Output of a DFT surrogate for possibly hypothetical materials:

PrCuAg2Se3 in P1, triclinic / ML-DFT-HSE06 / ε_inf: 8
K2CdNiF6 in Fm-3m, cubic / ML-DFT-HSE06 / ε_inf: 2.2
Zr2Nb3GaN8O in P-1, triclinic / ML-DFT-HSE06 / ε_inf: 9
BiGaO3 in Cmcm, orthorhombic / ML-DFT-HSE06 / ε_inf: 5.3
La2ZrO5 in Pnma / ML-DFT-r2SCAN / ε_inf: 4.4
Sm2Sc3HS7 in Fmm2, orthorhombic / ML-DFT-HSE06 / ε_inf: 6.6
ordered In0.75Sc0.25N in Pm, monoclinic / ML-DFT-r2SCAN / ε_inf: 7.0
Rb8Cd3Cu2Si3SnTe16 in Cmc21, orthorhombic / ML-DFT-r2SCAN / ε_inf: 6.2
CaLa2O4 in Fd-3m, cubic / ML-DFT-HSE06 / ε_inf: 3.4
MgFe2O4 in Pnma, orthorhombic / ML-DFT-r2SCAN / ε_inf: 6.0
CoFeP4O12 in C2/c / ML-DFT-HSE06 / ε_inf: 2.6
TlHP2O6 in P-1, triclinic / ML-DFT-r2SCAN / ε_inf: 2.8